Machine-learning estimates, not calculations

formula, symmetry, system, functional, remark, result
rutile germanium oxide, -, "phosphorus interstitial migration, -1 charge state", ML-predicted r2SCAN, -, migration barrier 1.22 eV
w-aluminum nitride, -, phosphorus–silicon defect pair (P_{Al}–Si_{Al}), surrogate HSE06, shallow levels aren't counted, transition level above valence band (+3/+1) 3.18 eV
β-gallia, -, "palladium interstitial migration, +2 charge state", ML-estimated r2SCAN, -, migration barrier 0.84 eV
cubic carbon, "Fd-3m, #227", copper–copper defect pair (Cu_{i}–Cu_{i}), ML-predicted HSE06, -, binding energy (positive if they attract) (Fermi level at mid-gap) 0.45 eV
MgO, Fm-3m, Ca on Mg's site next to Nb on Mg's site, ML-estimated HSE06, shallow levels aren't counted, transition level above valence band (+1/0) 5.33 eV
zinc-blende GaAs, F-43m, Ca on Ga's site next to Sc on Ga's site, estimated HSE06, -, binding energy (positive if they attract) (Ca_Ga(-1) + Sc_Ga(0) → Ca_Ga–Sc_Ga(-1)) -0.03 eV
sapphire (aluminium oxide), -, lithium–nitrogen defect pair (Li_{Al}–N_{i}), ML-estimated HSE06, -, binding energy (positive if they attract) (Li_Al(-2) + N_i(-1) → Li_Al–N_i(-3)) -0.76 eV
ferroelectric orthorhombic hafnium dioxide, -, indium–tin defect pair (In_{Hf}–Sn_{Hf}), estimated HSE06, shallow levels aren't counted, transition level above valence band (+1/0) 0.49 eV
wurtzite zinc(II) oxide, -, yttrium–vacancy defect pair (Y_{Zn}–Va_{Zn}), surrogate HSE06, shallow levels aren't counted, transition level above valence band (0/-1) 0.74 eV
ZnS, F-43m, "I migration by the vacancy mechanism, zinc-blende, on S's site, paired with a vacancy of S, charge -1", ML-predicted r2SCAN, -, migration barrier 2.95 eV
bulk 2H-tungsten disulphide, -, "lanthanum interstitial migration, +3 charge state", ML-predicted r2SCAN, -, migration barrier 1.62 eV
4H-silicon carbide, "P6_3mc, #186", lutetium–palladium defect pair (Lu_{C}–Pd_{C}), ML-estimated HSE06, -, binding energy (positive if they attract) (Lu_C(0) + Pd_C(0) → Lu_C–Pd_C(0)) 1.32 eV
BN, F-43m, As on B's site next to interstitial H, estimated HSE06, -, binding energy (positive if they attract) (As_B(0) + H_i(0) → As_B–H_i(0)) 2.16 eV
monoclinic ordered Hf0.5Zr0.5O2, "Pc, #7", "calcium–yttrium defect pair (Ca_{Zr}–Y_{Hf}), an ordered alloy", ML-HSE06, shallow levels aren't counted, transition level above valence band (+1/0) 0.64 eV
hexagonal lanthanum(III) oxide, -, carbon–tungsten defect pair (C_{O}–W_{La}), ML-HSE06, shallow levels aren't counted, transition level above valence band (+1/0) 3.49 eV
monoclinic ZrO2, P21/c, Sc on Zr's site next to interstitial Co, ML-estimated HSE06, shallow levels aren't counted, transition level above valence band (+2/+1) 1.48 eV